Bi6Sr12N [R-3, No. 148] was studied in ML-DFT (r2SCAN), where its plasma frequency ωp equals 1.2 eV.
Within ML-DFT (r2SCAN), V8CrAs2WC4 [I4mm, No. 107] is found to have a plasma frequency ωp of 2.8 eV.